Formula & Symmetry & System & Method & κ_lat [W/m·K] \\
\hline
SnTa2O6 & P-31m, #162 & at 300 kelvin & ML-r2SCAN & 1.83 \\
Y3InSn2Se8 & C2/m, #12 & at 300 kelvin & ML-r²SCAN+rVV10 & 1.25 \\